According to ML-r²SCAN, CaRh6GeP3 (P-6m2) has an unscreened plasma energy (minimum over polarisation directions) of 2.93 eV.

At the ML-r²SCAN level, YTi2O3 (Immm) shows a lowest plasmon excitation energy of 5.5 eV.